Wherever a method is named below, the value is a machine-learned estimate of what it would give, not a calculation or measurement. Some random noise has been added.

The ML-r2SCAN result for the relaxed separation work (lower of the values for leaving the impurity on the film or on the substrate) of the interface between Fe (110) and Al-terminated LiAlO2 (101) (γ-LiAlO2 type) containing 3.6 atoms of O per square nanometre (remark: not checked against measurements) is 1.5 J m⁻².
Based on ML-HSE06, the pair binding energy (neutral pair from neutral constituents, energy released on pairing) for an interstitial Ag atom paired with a Co-for-Si substitution in 4H-SiC (P63mc) is estimated at about 4.7 eV.
Evaluating the dopant segregation energy (positive if the dopant prefers the semiconductor interior to every interface site) for substitutional Sn on the Si site placed at the Be5Au-on-Si (001) interface (remark: an idealized interface) with ML-r2SCAN gives -0.44 eV.
The ML-HSE06 functional places the binding energy Eb (positive means attraction) for neutral pair from neutral constituents for Zr on Si's site next to interstitial Fe in diamond cubic Si (Fd-3m) at about 1.52 eV.
System: the In_Si substitutional defect at the plane of contact between Co and SiGe (110) (remark: an idealized interface); functional: ML-r2SCAN; segregation energy (dopant energy at the best interface site minus that inside the semiconductor): -0.34 eV.
Within the ML-HSE06 approximation, the E_bind (neutral pair from neutral constituents, > 0 is attractive) for the As-Ta pair (As_O–Ta_i) in fluorite CeO2 takes the value 2.32 eV.
Entry for Zn on a host lattice site in the interfacial region of Mo (bcc)/Si (111) (remark: an idealized interface): ML-r2SCAN interfacial segregation energy = about -1.3 eV.
Here the minimum segregation energy (interface minus semiconductor interior, at the most favourable site) for an interstitial H atom where YGa2 meets Si (001) (remark: an idealized interface) is given by ML-r2SCAN as -1.1 eV.
For the best-site segregation energy for the Ta2Si/Si (001) heterointerface hosting a single Cr interstitial (remark: an idealized interface), the ML-r2SCAN value is about -2.1 eV.
Density functional theory with ML-HSE06 puts the binding energy Eb (neutral defects, positive if bound) for H on O's site next to Sr on Sn's site in rutile SnO2 (P42/mnm) at 1.6 eV.
Using ML-r2SCAN+rVV10, we find that the interfacial work of separation (both surfaces relaxed, impurity retained by the one that binds it more strongly) for Cu (111) deposited over an amount of Zr equivalent to 0.73 ML on RhSi (001) (FeSi type) (remark: this method has passed no lab check, and failed one on pairs that react) is 3.9 J m⁻².
With exchange and correlation described by ML-HSE06, the E_bind for neutral defects (energy cost of separating the pair) for a substitutional Te impurity at the As site next to a substitutional N impurity at the As site in B3 AlAs is 0.9 eV.
